| formula | functional | remark | work of separation with slabs frozen at the interface geometry [J/m²] |
|---|---|---|---|
| crystalline NbGaN2 on amorphous ZrO2 | ML-DFT (r2SCAN) | a learned potential made the glass | 2.17 |